Task: estimate the ML-r²SCAN result for Sc2HfS5 (Cmcm).
Answer: hole effective mass mp* 0.65 m₀

Q: What does ML-r2SCAN+rVV10 give for C₈H₁₂FeCl₂O₄Bi (No. 26)?
A: The hole effective mass mp* is 4.2 m₀.